tetragonal Hf3GeO8 (I-42m), O interstitial, under the most favorable growth conditions for the defect | ML-r2SCAN with HSE06 band edges (remark: further charges may be stable) | defect formation energy ΔH_D,q (q = 0, E_F = E_V) 3.38 eV
HgZnTe2 (P-4m2), Te vacancy, in the growth that favours it most | ML-r2SCAN+rVV10 with HSE06 band edges (remark: further charges may be stable) | defect formation energy ΔH_D,q (q = 0, E_F = E_V) 1.39 eV
cubic ordered GaAs0.75P0.25 (P-43m), Nd incorporated on the Ga sublattice, under the most favorable growth conditions for the defect | ML-r2SCAN with HSE06 band edges (remark: further charges may be stable) | defect formation energy ΔH_D,q (q = 0, E_F = E_V) 2.76 eV
AgAlSe2 (I-42d), As on Se's site, in the growth that favours it most | ML-r2SCAN with HSE06 band edges (remark: further charges may be stable) | defect formation energy ΔH_D,q (q = 0, E_F = E_V) 0.97 eV
orthorhombic MgTe2O5 (Pbcn), F incorporated on the O sublattice, under the most favorable growth conditions for the defect | ML-r2SCAN with HSE06 band edges (remark: further charges may be stable) | defect formation energy ΔH_D,q (q = 0, E_F = E_V) 1.66 eV
orthorhombic SnCdCu2Se4 (Pmn21), Se vacancy, under the most favorable growth conditions for the defect | ML-r2SCAN with HSE06 band edges (remark: further charges may be stable) | defect formation energy ΔH_D,q (q = 0, E_F = E_V) 1.20 eV
Ba(AsF6)2 (P1), Mn on As's site, in the growth that favours it most | ML-r2SCAN+rVV10 with HSE06 band edges (remark: further charges may be stable) | defect formation energy ΔH_D,q (q = 0, E_F = E_V) 0.87 eV
orthorhombic SnZnAsP (I212121), Li incorporated on the Zn sublattice, under the most favorable growth conditions for the defect | ML-r2SCAN with HSE06 band edges (remark: further charges may be stable) | defect formation energy ΔH_D,q (q = 0, E_F = E_V) 0.94 eV
cubic ordered Mg0.75Zn0.25S (P-43m), Fe incorporated on the Mg sublattice, under the most favorable growth conditions for the defect | ML-r2SCAN+rVV10 with HSE06 band edges (remark: further charges may be stable) | defect formation energy ΔH_D,q (q = 0, E_F = E_V) 0.31 eV
trigonal Mg4As2O9 (P-3c1), As interstitial, under the most favorable growth conditions for the defect | ML-r2SCAN with HSE06 band edges (remark: further charges may be stable) | defect formation energy ΔH_D,q (q = 0, E_F = E_V) 7.44 eV
monoclinic Ir3Ta2MgSb3 (Cc), N incorporated on the Sb sublattice, under the most favorable growth conditions for the defect | ML-r2SCAN with HSE06 band edges (remark: further charges may be stable) | defect formation energy ΔH_D,q (q = 0, E_F = E_V) 5.90 eV
tetragonal AgInMg5CaTe8 (I-42m), Ag-on-Mg antisite defect, under the most favorable growth conditions for the defect | ML-r2SCAN with HSE06 band edges (remark: further charges may be stable) | defect formation energy ΔH_D,q (q = 0, E_F = E_V) 0.76 eV
cubic CdSe (F-43m), N incorporated on the Se sublattice, under the most favorable growth conditions for the defect | ML-r2SCAN+rVV10 with HSE06 band edges (remark: further charges may be stable) | defect formation energy ΔH_D,q (q = 0, E_F = E_V) 3.66 eV
LaB3O6 (C2/c), N on O's site, in the growth that favours it most | ML-r2SCAN with HSE06 band edges (remark: further charges may be stable) | defect formation energy ΔH_D,q (q = 0, E_F = E_V) 2.40 eV
monoclinic BiSnCu2Li7Se5 (Cc), Cu interstitial, under the most favorable growth conditions for the defect | ML-r2SCAN with HSE06 band edges (remark: further charges may be stable) | defect formation energy ΔH_D,q (q = 0, E_F = E_V) 1.57 eV
monoclinic SnZnLi2Te4 (C2), Ni incorporated on the Zn sublattice, under the most favorable growth conditions for the defect | ML-r2SCAN+rVV10 with HSE06 band edges (remark: further charges may be stable) | defect formation energy ΔH_D,q (q = 0, E_F = E_V) 0.63 eV
monoclinic CdAg2GeTe3Se (Cm), Pr incorporated on the Cd sublattice, under the most favorable growth conditions for the defect | ML-r2SCAN+rVV10 with HSE06 band edges (remark: further charges may be stable) | defect formation energy ΔH_D,q (q = 0, E_F = E_V) 2.01 eV
tetragonal ordered Cd0.5Zn0.5Se (P-4m2), Se interstitial, under the most favorable growth conditions for the defect | ML-r2SCAN+rVV10 with HSE06 band edges (remark: further charges may be stable) | defect formation energy ΔH_D,q (q = 0, E_F = E_V) 1.58 eV
monoclinic Bi2CuCs5 (P21), Cu vacancy, under the most favorable growth conditions for the defect | ML-r2SCAN+rVV10 with HSE06 band edges (remark: further charges may be stable) | defect formation energy ΔH_D,q (q = 0, E_F = E_V) 0.57 eV
monoclinic Pa2ThKO3N3 (C2/m), W incorporated on the Pa sublattice, under the most favorable growth conditions for the defect | ML-r2SCAN+rVV10 with HSE06 band edges (remark: further charges may be stable) | defect formation energy ΔH_D,q (q = 0, E_F = E_V) 2.41 eV
trigonal TiO2 (P-3m1), O interstitial, under the most favorable growth conditions for the defect | ML-r2SCAN+rVV10 with HSE06 band edges (remark: further charges may be stable) | defect formation energy ΔH_D,q (q = 0, E_F = E_V) 2.72 eV
tetragonal ordered Mg0.25Hg0.25Zn0.5Te (I-42m), Hg vacancy, under the most favorable growth conditions for the defect | ML-r2SCAN+rVV10 with HSE06 band edges (remark: further charges may be stable) | defect formation energy ΔH_D,q (q = 0, E_F = E_V) 2.03 eV
cubic ordered CdS0.75Se0.25 (P-43m), Se interstitial, under the most favorable growth conditions for the defect | ML-r2SCAN+rVV10 with HSE06 band edges (remark: further charges may be stable) | defect formation energy ΔH_D,q (q = 0, E_F = E_V) 1.64 eV
HgCd3Te4 (P-4m2), V on Hg's site, in the growth that favours it most | ML-r2SCAN+rVV10 with HSE06 band edges (remark: further charges may be stable) | defect formation energy ΔH_D,q (q = 0, E_F = E_V) 1.17 eV
cubic ordered In0.75Al0.25P (P-43m), Sc incorporated on the In sublattice, under the most favorable growth conditions for the defect | ML-r2SCAN with HSE06 band edges (remark: further charges may be stable) | defect formation energy ΔH_D,q (q = 0, E_F = E_V) 1.40 eV
cubic ZnSe (F-43m), Cr incorporated on the Zn sublattice, under the most favorable growth conditions for the defect | ML-r2SCAN with HSE06 band edges (remark: further charges may be stable) | defect formation energy ΔH_D,q (q = 0, E_F = E_V) 0.84 eV
monoclinic MnP4 (Cc), Se incorporated on the P sublattice, under the most favorable growth conditions for the defect | ML-r2SCAN with HSE06 band edges (remark: further charges may be stable) | defect formation energy ΔH_D,q (q = 0, E_F = E_V) 1.57 eV
triclinic HgAg2SiO4 (P-1), Hg-on-Ag antisite defect, under the most favorable growth conditions for the defect | ML-r2SCAN with HSE06 band edges (remark: further charges may be stable) | defect formation energy ΔH_D,q (q = 0, E_F = E_V) 0.86 eV
orthorhombic CdC2H3PO3·H2O (Pmn21), P vacancy, under the most favorable growth conditions for the defect | ML-r2SCAN with HSE06 band edges (remark: further charges may be stable) | defect formation energy ΔH_D,q (q = 0, E_F = E_V) 5.63 eV
monoclinic CuPrTe2P7S3 (C2/c), Cu vacancy, under the most favorable growth conditions for the defect | ML-r2SCAN+rVV10 with HSE06 band edges (remark: further charges may be stable) | defect formation energy ΔH_D,q (q = 0, E_F = E_V) 1.01 eV
monoclinic ZnCu2SiTe2Se2 (C2), Se vacancy, under the most favorable growth conditions for the defect | ML-r2SCAN+rVV10 with HSE06 band edges (remark: further charges may be stable) | defect formation energy ΔH_D,q (q = 0, E_F = E_V) 2.05 eV
tetragonal Cu2SrO2 (I41/amd), K incorporated on the Sr sublattice, under the most favorable growth conditions for the defect | ML-r2SCAN with HSE06 band edges (remark: further charges may be stable) | defect formation energy ΔH_D,q (q = 0, E_F = E_V) 0.88 eV